Estimated by a model fitted to DFT

Q: What does ML-predicted r2SCAN+rVV10 give for the P6$_3$/mmc Ti$_2$AlC(0001)/P-3m1 BaMg$_2$Sb$_2$(0001) interface (remark: this method failed a lab check: work of separation)?
A: The interface separation energy is 2.28 J m⁻².

Task: estimate the ML-predicted r2SCAN+rVV10 result for the P4/mmm CuAu(101)/Cmcm NbB(001) interface.
Answer: interface separation energy 3.46 J m⁻²

Task: estimate the ML-predicted r2SCAN+rVV10 result for Pm-3m NiAl(110) on P63/mmc Ru(10-11).
Answer: interface separation energy 4.26 J m⁻²

Task: estimate the ML-predicted r2SCAN+rVV10 result for Fm-3m CoSi2(111) on Pm-3m NbRh3(110).
Answer: interface separation energy 4.29 J m⁻²

Task: estimate the ML-predicted r2SCAN+rVV10 result for the Pm-3n V$_3$Ge(110)/Fm-3m Pt(110) interface.
Answer: interface separation energy 7 J m⁻²

Q: What does ML-predicted r2SCAN+rVV10 give for P-3m1 ZrTe2(0001) on Pmn21 AgCd2GaS4(100) (remark: this method failed a lab check: work of separation)?
A: The interface separation energy is 0.25 J m⁻².

Task: estimate the ML-predicted r2SCAN+rVV10 result for the P6$_3$/mcm Zr$_5$Si$_3$(10-10)/Cmcm ScGe$_2$(021) interface.
Answer: interface separation energy 3.22 J m⁻²

Q: What does ML-predicted r2SCAN+rVV10 give for Pnnm Pd2B(101) on P6/mmm SrPd5(10-10)?
A: The interface separation energy is 3.62 J m⁻².

Task: estimate the ML-predicted r2SCAN+rVV10 result for the Cmmm Ta$_5$B$_6$(010)/I4$_1$md TaP(001) interface.
Answer: interface separation energy 5.53 J m⁻²

Task: estimate the ML-predicted r2SCAN+rVV10 result for the R-3m RbHoS$_2$(0001)/Amm2 BaTiO$_3$(100) interface.
Answer: interface separation energy 0.47 J m⁻²

Q: What does ML-predicted r2SCAN+rVV10 give for the Pm-3m PrHg(110)/Fm-3m InTe(110) interface?
A: The interface separation energy is 1.53 J m⁻².

Task: estimate the ML-predicted r2SCAN+rVV10 result for the P6/mmm VB$_2$(10-11)/Fm-3m Au(100) interface.
Answer: interface separation energy 2.55 J m⁻²

Q: What does ML-predicted r2SCAN+rVV10 give for the Fm-3m Th(100)/P4$_1$2$_1$2 SiO$_2$(101) interface (remark: this method failed a lab check: work of separation)?
A: The interface separation energy is 2.68 J m⁻².

Q: What does ML-predicted r2SCAN+rVV10 give for Fm-3m YB12(111) on P-3m1 La2O2Se(0001) (remark: this method failed a lab check: work of separation)?
A: The interface separation energy is 1.61 J m⁻².

Q: What does ML-predicted r2SCAN+rVV10 give for P6/mmm SrAg5(0001) on Pm-3m Ti3AlC(100)?
A: The interface separation energy is 2.23 J m⁻².

Task: estimate the ML-predicted r2SCAN+rVV10 result for the Im-3m Nb(110)/P4mm BaTiO$_3$(100) interface (remark: this method failed a lab check: work of separation).
Answer: interface separation energy 2.78 J m⁻²

Task: estimate the ML-predicted r2SCAN+rVV10 result for the Pnma Pt$_3$Ge$_2$(100)/P4$_1$2$_1$2 TeO$_2$(100) interface (remark: this method failed a lab check: work of separation).
Answer: interface separation energy 0.7 J m⁻²

Q: What does ML-predicted r2SCAN+rVV10 give for P63/mmc Ti2GaN(10-11) on P63/mmc Mg(0001)?
A: The interface separation energy is 1.88 J m⁻².

Task: estimate the ML-predicted r2SCAN+rVV10 result for the P4/mmm CuAu(101)/P-62m Pd$_2$Ge(10-10) interface.
Answer: interface separation energy 2.65 J m⁻²

Q: What does ML-predicted r2SCAN+rVV10 give for the I4/mmm WSi$_2$(101)/I4/mmm Ba$_2$PbO$_4$(001) interface (remark: this method failed a lab check: work of separation)?
A: The interface separation energy is 2.68 J m⁻².

Task: estimate the ML-predicted r2SCAN+rVV10 result for Fd-3m LuIr2(110) on P213 CoSi(110).
Answer: interface separation energy 4.42 J m⁻²

Task: estimate the ML-predicted r2SCAN+rVV10 result for Cmcm ZrSi(010) on Fd-3m Si(100) (remark: this method failed a lab check: work of separation).
Answer: interface separation energy 3.32 J m⁻²

Task: estimate the ML-predicted r2SCAN+rVV10 result for the P-3m1 Ge$_2$As$_2$Te$_5$(0001)/P-3m1 La$_2$O$_2$S(0001) interface.
Answer: interface separation energy 0.4 J m⁻²

Task: estimate the ML-predicted r2SCAN+rVV10 result for Pnma Ir3Si4(100) on P63mc GaN(11-20) (remark: this method failed a lab check: work of separation).
Answer: interface separation energy 2.76 J m⁻²

Task: estimate the ML-predicted r2SCAN+rVV10 result for Pnma TiSi(001) on P63/mmc Hf2S(10-10).
Answer: interface separation energy 2.25 J m⁻²

Task: estimate the ML-predicted r2SCAN+rVV10 result for the P2$_1$/m Nb$_2$Se$_3$(10-1)/I4$_1$md NbP(001) interface.
Answer: interface separation energy 2.58 J m⁻²

Task: estimate the ML-predicted r2SCAN+rVV10 result for the R-3c CaCO$_3$(10-14)/Pbca HfO$_2$(010) interface.
Answer: interface separation energy 1.44 J m⁻²

Q: What does ML-predicted r2SCAN+rVV10 give for Y(0001) on WB(110) (α-MoB structure) (remark: this method has passed no lab check, and failed one on pairs that react)?
A: The work of interfacial separation per unit area is 3.57 J m⁻².

Task: estimate the ML-predicted r2SCAN+rVV10 result for the I4/mmm TaNi$_2$(001)/Cmcm CaAg(111) interface.
Answer: interface separation energy 2.64 J m⁻²

Task: estimate the ML-predicted r2SCAN+rVV10 result for the Pm-3m TbHg(111)/Pnma TiB(001) interface.
Answer: interface separation energy 3.14 J m⁻²

Q: What does ML-predicted r2SCAN+rVV10 give for P63/mmc Ho(10-11) on I4/mmm ZrH2(112)?
A: The interface separation energy is 2.39 J m⁻².

Task: estimate the ML-predicted r2SCAN+rVV10 result for the P6$_3$/mmc PtSn(10-10)/P6/mmm HfB$_2$(11-20) interface.
Answer: interface separation energy 2.79 J m⁻²